crystal  space group  case  functional  remark  result
Sc2Pt contact to Si(001), with Sc segregation  -  -  ML-r2SCAN  -  areal energy density of the interface -0.04 J m⁻²
ordered Zr2Al0.25Ga0.75W  P42/nbc  (210) surface  ML-r2SCAN  -  vacuum work function 3.81 eV
melt-quenched amorphous Si6Se5S89 (at.%)  -  -  ML-r2SCAN+D3  a learned potential made the glass  formation energy per atom (ΔE_f) -0.09 eV per atom
Sr13Al6Ge8O  C2/m  -  ML-r2SCAN  -  bulk modulus B 42.3 GPa
GeSn2Te6  C2/c  (11-1) surface, from the bulk band edges  ML-HSE06  -  valence band maximum below the vacuum level 5.22 eV
AgBiSnS4  Imma  -  ML-r2SCAN+rVV10  -  hole mass 0.84 m0
ZrSe3(101) [P21/m] grown on Rb2PtCl6(111) [Fm-3m]  -  -  ML-r2SCAN+rVV10  this method failed a lab check  W_sep 0.23 J m⁻²
CaY2O4  Fd-3m  Ca and Y on each other's sites, charge: 0  ML-r2SCAN  -  E_f (close antisite pair) 0.63 eV
SiO2(100) (rutile structure) with a Pb(111) overlayer  -  -  ML-r2SCAN+rVV10  this method failed a lab check  W_sep 0.26 J m⁻²
silver bismuthate  Pn-3  -  ML-r2SCAN  -  G 18.4 GPa
AlGaAs (Al content 25%)/InAlAs (In content 50%) heterostructure, strained to In0.125Al0.875P (001)  -  -  ML-HSE06 + SOC  this method failed a lab check  E_v(first layer) - E_v(second layer) -0.04 eV
Ga0.6P0.4O1.16N0.5/4H-SiC interface  -  -  ML-r2SCAN with hybrid band edges  a learned potential made the glass; this method failed a lab check  electron tunneling barrier 0.84 eV